Surrogate-model predictions

We ran ML-HSE06 on a defect pair of sulfur-site nitrogen and molybdenum-site zirconium (NS–ZrMo) in 2H-MoS2 and found that its complex binding energy ((N_S–Zr_Mo)′′ formed from N_S× + Zr_Mo′′, > 0 is attractive) is 0.19 eV.